Surrogate-model predictions

We ran ML-HSE06 on the manganese-cobalt pair (Mn(i)–Co(i)) in orthorhombic HfO2 (hafnium(IV) oxide) (No. 29) (remark: shallow levels aren't counted) and found that its transition level above valence band (+3/+2) is 2.54 eV.

When the rhenium-phosphorus pair (Re(Zr)–P(O)) in monoclinic zirconium(IV) oxide (No. 14) is calculated with surrogate HSE06 (remark: shallow levels aren't counted), the transition level above valence band (-1/-2) is 4.82 eV.